# Machine-learning estimates (not calculations)

CaMgZn2In2Ga2Cu9 in P-3m1 | ML-r2SCAN meta-GGA | lowest plasmon 12.6 eV
GeTaF7 in P21/m | ML-r2SCAN meta-GGA | predicted least direct gap 4.87 eV